Surrogate-model predictions

Within ML-predicted r2SCAN, the S_Ni-V_Ni pair in NiSi [Pnma] (orthorhombic) is found to have a migration barrier of 2.16 eV.

Mn migration by the vacancy mechanism in TiN [Fm-3m] (rock-salt, on N's site, paired with a vacancy of N) was studied in ML-estimated r2SCAN, where its migration enthalpy equals 3.82 eV.

Within surrogate HSE06, interstitial Co, q = +1 in polar orthorhombic HfO2 is found to have a hopping barrier for long-range diffusion of 2.08 eV.

Within ML-predicted HSE06, the Cl-on-Si substitution directly beside Zn occupying one Si site in 3C-SiC [F-43m] (remark: shallow levels aren't counted) is found to have a ε(0/-1) above the valence band maximum of 1.89 eV.

A complex of the Y-on-B substitution and a single O interstitial at nearest-neighbour separation in c-BN was studied in ML-HSE06 (remark: shallow levels aren't counted), where its E_C − ε(0/-2) equals 1.72 eV.

Within estimated HSE06, the first-neighbour pair formed by C at a site normally held by Hf and Lu substituting for Hf in HfZrO4 [Pc] (an ordered alloy) is found to have a binding energy for C_Hf(+2) + Lu_Hf(-1) → C_Hf–Lu_Hf(+1) of 0.85 eV.

Ba on Zr's site next to F on O's site in monoclinic ZrO2 was studied in surrogate HSE06, where its pair binding energy at total charge +2 equals 0.42 eV.

Cd on B's site next to Ge on B's site in zinc-blende BAs was studied in ML-HSE06 (remark: shallow levels aren't counted), where its +1/0 level relative to the VBM equals 0.18 eV.

The Mg_Ga-Ni_i pair in β-Ga2O3 was studied in ML-estimated HSE06, where its binding energy with pair and constituents neutral equals 3.2 eV.

Within ML-estimated HSE06, a complex of a vacancy on the N sublattice and an interstitial Fe atom at nearest-neighbour separation in β-Si3N4 (remark: shallow levels aren't counted) is found to have a -2/-3 charge-state transition energy above the VBM of 5.56 eV.

Within estimated HSE06, O in place of one Se atom next to a Na interstitial in 2H-WSe2 [P63/mmc] is found to have a binding energy, neutral complex from neutral partners of 0.03 eV.

The 1NN complex of As substituting for Ga with one F atom in place of a host N atom in wurtzite GaN was studied in ML-estimated HSE06, where its complex binding energy with E_F at the valence band's top equals -2.19 eV.